Estimates, from a fitted model

For each compound: ML-estimated atomic volume Ω [Å³]; ML-estimated highest phonon frequency [cm⁻¹]; ML-estimated Debye temperature Θ_D [K]; ML-estimated bulk modulus [GPa]; ML-estimated energy of formation [eV per atom]
Li2Gd2In2S7 (lithium gadolinium indium sulfide) is 22 369 265 53 -1.56
Pb7H7N3O2S is 17.4 2072 152 19.6 -0.29
SmScTe3 is 30 214 208 48.8 -1.53
SrTl4 intermetallic [C2/m] is 29 115 113 33.0 -0.26
Pr4C3H3P6O18 is 13.2 2054 368 59 -2.48
Mn7Ag is 14.2 294 359 93 0.02
Yb7InNi4Si12 (ytterbium indium nickel silicide) [P4/m] is 17.3 406 342 110 -0.70
CdSi7H13Cl4O [P21/c] is 16.3 2134 219 10.2 -0.36
KCoF4 is 14.2 572 340 44.6 -2.52
LuCuMo2O8 (lutetium copper molybdenum oxide) is 13.1 897 344 100 -2.24
NaHoSe2 (sodium holmium selenide) is 25 191 246 42.0 -1.92
Gd3YBi3 intermetallic is 30 170 186 60 -0.99
Se6N12F6 is 16.5 1495 170 11.0 0.01
K2PdS4N4O4 is 18.0 1456 222 17.3 -0.57
VI4NOF3 is 24 1293 141 13.9 -1.13
Ba8P2O13 is 17.1 928 295 77 -3.14
Li3Mg0.06Ni1.94SbO6 is 9.4 680 573 125 -1.85
Sr2B3H13O13 is 8.7 3915 452 44.2 -1.80
Eu0.95Sr0.05C2S2N2 is 19.2 1845 231 23.8 -0.54
VPdAgSi (vanadium palladium silver silicide) [F-43m] is 14.6 334 253 146 -0.26
IrSeF2 is 15.5 467 208 52 -1.07
Cr2O10Rb2W [P21/c] is 16.8 1031 221 25.2 -1.96
Sr2NaCI3N2 is 27 1489 168 25.3 -1.22
Ba2As3BrS6 is 27 392 202 24.2 -1.06